Machine-learning estimates, not calculations

1. Nb3B2(110)/YNiSb(110) interface: surrogate r2SCAN+rVV10 (remark: this method failed a lab check: work of separation) work of separation 3.37 J/m²
2. Cu(111) on V2C(111) (ζ-Fe2N structure): surrogate r2SCAN+rVV10 (remark: this method has passed no lab check, and failed one on pairs that react) work of separation 3.16 J/m²
3. LaCrO3(100)/SrTiO3(110) interface: surrogate r2SCAN+rVV10 work of separation 3.21 J/m²
4. TiO2(101) [I41/amd]/Cu2SiS3(010) interface: surrogate r2SCAN+rVV10 work of separation 1.26 J/m²
5. Pd2Si(0001)/Bi2GeTe4(0001) interface: surrogate r2SCAN+rVV10 (remark: this method failed a lab check: work of separation) work of separation 0.97 J/m²
6. Sc3InN(110)/Al(111) interface: surrogate r2SCAN+rVV10 work of separation 1.86 J/m²
7. PrPt2(100)/LaN(100) interface: surrogate r2SCAN+rVV10 (remark: this method failed a lab check: work of separation) work of separation 2.17 J/m²
8. Pmmn RuB2(100) on Im-3m Ta(110): surrogate r2SCAN+rVV10 work of separation 5.44 J/m²
9. Pd3Te2(010)/KTaO3(110) interface: surrogate r2SCAN+rVV10 (remark: this method failed a lab check: work of separation) work of separation 0.93 J/m²
10. P4/mmm TiAl(001) on Pm-3m Ca3PN(110): surrogate r2SCAN+rVV10 (remark: this method failed a lab check: work of separation) work of separation 0.93 J/m²
11. OsAs2(010)/4H SiC(0001)A interface: surrogate r2SCAN+rVV10 work of separation 3.39 J/m²
12. CdSnAs2(100)/InGaAs2(100) [zincblende (110)] interface: surrogate r2SCAN+rVV10 work of separation 0.82 J/m²
13. NiAl(110)/Bi2Al4O9(100) interface: surrogate r2SCAN+rVV10 (remark: this method failed a lab check: work of separation) work of separation 0.34 J/m²
14. ThRh3(111)/SrAg5(0001) interface: surrogate r2SCAN+rVV10 work of separation 2.58 J/m²
15. PdCu3(100)/MgSe(100) interface: surrogate r2SCAN+rVV10 (remark: this method failed a lab check: work of separation) work of separation 1.25 J/m²
16. Fd-3m YNi2(100) on P63/mmc Ti2AlN(0001): surrogate r2SCAN+rVV10 work of separation 4.06 J/m²
17. Ru(0001)/SrAg5(0001) interface: surrogate r2SCAN+rVV10 work of separation 2.89 J/m²
18. hexagonal CdSe(11-20)/Cs2PtCl6(100) interface: surrogate r2SCAN+rVV10 work of separation 0.19 J/m²
19. Pd3P2S8(0001)/CaIn2P2(0001) interface: surrogate r2SCAN+rVV10 work of separation 0.56 J/m²
20. Pm-3m ErMg(100) on F-43m LiAlSi(100): surrogate r2SCAN+rVV10 (remark: this method failed a lab check: work of separation) work of separation 2.59 J/m²
21. Cu3TaTe4(110)/InAs(110) interface: surrogate r2SCAN+rVV10 work of separation 0.63 J/m²
22. Pt(111)/La2SiO5(−101): surrogate r2SCAN+rVV10 (remark: this method failed a lab check: a work of adhesion's change between two substrates) work of separation 1.17 J/m²
23. SbI3(0001)/PbF2(111) interface: surrogate r2SCAN+rVV10 work of separation 0.29 J/m²
24. Nb(100)/TiSe2(0001) interface: surrogate r2SCAN+rVV10 work of separation 2.47 J/m²
25. P63/mmc Os(10-10) on R-3m CaCN2(01-12): surrogate r2SCAN+rVV10 (remark: this method failed a lab check: work of separation) work of separation 1.1 J/m²
26. Ir(111)/CaTiO3(100): surrogate r2SCAN+rVV10 (remark: this method failed a lab check: a work of adhesion's change between two substrates) work of separation 1.06 J/m²
27. Ca(111)/Zr-terminated CaZrO3(010): surrogate r2SCAN+rVV10 (remark: this method failed a lab check: a work of adhesion's change between two substrates) work of separation 1.38 J/m²
28. Ni3Sn4(001)/BaNb7O9(001) interface: surrogate r2SCAN+rVV10 work of separation 1.02 J/m²
29. Cmcm CrB(111) on C2/m Ni3Sn4(100): surrogate r2SCAN+rVV10 work of separation 3.2 J/m²
30. Ru(0001)/Ir2P(100) interface: surrogate r2SCAN+rVV10 work of separation 5.52 J/m²
31. Pt2Ge3(201)/Ti3Se4(10-10) interface: surrogate r2SCAN+rVV10 work of separation 1.7 J/m²
32. Im-3m W(110) on Fddd TiSi2(001): surrogate r2SCAN+rVV10 work of separation 4.85 J/m²